# A fitted model's guesses for possibly hypothetical materials

We ran ML-DFT-r2SCAN on the ZnTh₂(1 0 3) surface (I4/mcm, #140) and found that its surface energy is 1.3 J m⁻².
When monolayer SnO on W(110) is calculated with ML-r2SCAN+rVV10, the work of adhesion W_adh for rigid separation is 1.9 J m⁻².
When amorphous Zn39Te28Se33 is calculated with ML-r2SCAN+rVV10 (remark: a learned potential made the glass), the formation energy E_f is -0.4 eV per atom.
When Sb2O2Se (I4/mmm) is calculated with ML-r2SCAN and r2SCAN+rVV10, the clamped-ion dielectric permittivity ε(∞) is 13.
We ran ML-DFT-r2SCAN on Si₆Ge₂B₇AuO₂₇ (R3m, #160) and found that its shear modulus of elasticity is 61 GPa.
We ran ML-r2SCAN+rVV10 on the Bi₃In₄YO₁₂(1 1 0) surface (C2/c, #15) and found that its valence band maximum below the vacuum level is 5.6 eV.
When the (010) surface of CaY2OTe3 (Imm2) (from the bulk band edges) is calculated with ML-DFT-HSE06, the valence band maximum below the vacuum level is 5.3 eV.
When a Rh(100) contact to monolayer MoSSe (Se side down) is calculated with ML-r2SCAN+rVV10 with HSE06 band edges (remark: this method failed a lab check), the Schottky barrier Φ_n is 1.0 eV.
When the (100) surface of SrPd6 (Cmmm) is calculated with ML-DFT-r2SCAN, the surface energy is 1.4 J m⁻².
When amorphous As17Si20S63 is calculated with ML-r2SCAN+D3 (remark: a learned potential made the glass), the estimated energy gap excluding band tails is 2.6 eV.
When Ca₅SP (P4/mmm, #123) is calculated with ML-DFT-r2SCAN, the shear modulus of elasticity is 24 GPa.
When Co12Ni6Ir3WN2 (C2221) is calculated with ML-DFT-r2SCAN, the K_0 is 236 GPa.
When Hf in dilute solid solution in Sb (R-3m, #166) is calculated with ML-r2SCAN+rVV10, the E_sol relative to the pure solute element is 0.7 eV.
When Pm-3m BaSnO₃(110) covered by R-3m RbLuO₂(0001), coincidence cell 2 is calculated with ML-r2SCAN+rVV10 with HSE06 band edges, the valence band offset (RbLuO₂ relative to BaSnO₃) is 2.3 eV.
We ran ML-DFT-HSE06 on amorphous strontium silicon tantalum oxynitride (Si/(Sr+Si+Ta) = 0.43, Ta/(Sr+Si+Ta) = 0.06, N/(N+O) = 0.34) (remark: a learned potential made the glass) and found that its estimated band gap E_g including band-tail states is 3.7 eV.
When the Y₄Ca₃P₄S₅(12-38) surface (R-3m, #166) is calculated with ML-DFT-r2SCAN, the workfunction is 3.6 eV.
When a-Ca₀.₆₆Y₀.₂Hf₀.₁₄O₁.₂₄ is calculated with ML-r2SCAN+rVV10 (remark: a learned potential made the glass), the formation energy E_f is -3.3 eV per atom.
When WPbSnNbSe₈ (P4₁22, #91) is calculated with ML-DFT-r2SCAN, the shear modulus of elasticity is 20 GPa.
We ran ML-DFT-r2SCAN on Mg₂SeS (P-6m2, #187) and found that its K_0 is 71 GPa.
When Zr₃ScC₃Cl₂ (P3m1, #156) is calculated with ML-DFT-r2SCAN, the K_0 is 58 GPa.
When CsPbBiCl6 (P312) is calculated with ML-r2SCAN+rVV10, the estimated bandgap is 3.9 eV.
When I4/mcm KInTe₂(100) with a R-3m RbLuO₂(10-11) overlayer is calculated with ML-r2SCAN+rVV10 (remark: this method failed a lab check), the interfacial work of separation is 0.4 J m⁻².
When a-Ti₀.₈₆Hf₀.₁₄O₂ is calculated with ML-r2SCAN+rVV10 (remark: a learned potential made the glass), the formation energy E_f is -3.4 eV per atom.
When NbVInC (P63mc) is calculated with ML-DFT-r2SCAN, the E_f is -0.4 eV per atom.
When a-Zr₀.₇₇Hf₀.₁₈Y₀.₀₅O₁.₉₇ is calculated with ML-DFT-r2SCAN (remark: a learned potential made the glass), the zero-frequency dielectric constant is 23.
We ran ML-DFT-r2SCAN on Ti₂BiO₄ (C2/m, #12) and found that its ħω_p is 3.7 eV.
When a Zr₂Ga/α-Ga₂O₃(0001) Schottky junction is calculated with ML-r2SCAN with HSE06 band edges (remark: this method failed a lab check), the Schottky barrier Φ_n is 0.0 eV.
We ran ML-DFT-r2SCAN on Cu₄Mn₅S₁₄ (P-1, #2) and found that its K_0 is 63 GPa.
We ran ML-r2SCAN+rVV10 on the Al₇Ag₁₆GdB₈O₃₂(2 1 1) surface (I-4, #82) and found that its valence band maximum below the vacuum level is 5.3 eV.
We ran ML-DFT-r2SCAN on Rh₂Ag₃VNbScO₁₁ (C2/m, #12) and found that its conduction-band effective mass is 1.6 m₀.
When the TiCdAg₂Te₃S(1 1 -1) surface (Cm, #8) is calculated with ML-r2SCAN+rVV10, the surface energy is 0.4 J m⁻².
We ran ML-DFT-r2SCAN on a-Ca₀.₇₉Sc₀.₁₄Si₀.₀₇O₁.₁₄ (remark: a learned potential made the glass) and found that its zero-frequency dielectric constant is 14.